{"compound": "LiTaO₃ (112̄0) covered by Al (001)", "method": "ML-r²SCAN+rVV10 with HSE06 band edges", "Schottky barrier Φn [eV]": 0.74}
{"compound": "Ca2ZnAs2", "space_group": "Ibam", "system": "(010) surface", "method": "an ML model of the study of adsorption in HSE06+D4 (starting from r²SCAN's structures)", "energy of adsorption of carbon from D4-corrected HSE06 [eV]": 4.41}
{"compound": "amorphous Si34Sr29Zr25Al12 oxide", "method": "ML-r²SCAN with HSE06's shift", "remark": "a learned potential made the glass; this method failed a lab check", "predicted Tauc gap [eV]": 5.69}
{"compound": "WO₃ (1̄01) covered by Pd (001)", "method": "ML-r²SCAN+rVV10 with HSE06 band edges", "Schottky barrier Φn [eV]": 0.10}
{"compound": "amorphous Ge62In15Se23", "method": "ML-r²SCAN+rVV10", "remark": "a learned potential made the glass", "mass density ρm [g/cc]": 5.37}
{"compound": "yttrium heptatantalate", "space_group": "P6̄c2, no. 188", "method": "ML-r²SCAN", "average linear thermal expansivity at T = 300 K [ppm/°C]": 4.8}
{"compound": "Sr-terminated SrHfO₃ (101) covered by Bi (0001)", "method": "ML-r²SCAN+rVV10 with HSE06 band edges", "Schottky barrier Φn [eV]": 3.53}
{"compound": "Ce3PtO7", "space_group": "Cmcm", "method": "ML-r²SCAN", "remark": "without LO-TO splitting", "highest optical phonon frequency at Γ [cm-1]": 645}
{"compound": "Ca2 Co1 O4", "space_group": "Immm, no. 71", "method": "ML-r²SCAN+U", "free-carrier plasma frequency [eV]": 1.88}
{"compound": "La3 O22 Ti8 Y1", "space_group": "C2/c, no. 15", "method": "ML-r²SCAN", "average linear thermal expansivity at T = 300 K [ppm/°C]": 7.5}
{"compound": "FeWP", "space_group": "Pnma", "method": "ML-r²SCAN", "free-carrier plasma frequency [eV]": 2.17}
{"compound": "Al0.125Ga0.875Sb/In0.5Al0.5As0.5Sb0.5 on In0.375Al0.625Sb(110)", "method": "ML-HSE06 with spin–orbit coupling", "remark": "this method failed a lab check", "band offset VBM(Al₀.₁₂₅Ga₀.₈₇₅Sb) − VBM(In₀.₅Al₀.₅As₀.₅Sb₀.₅) [eV]": 0.41}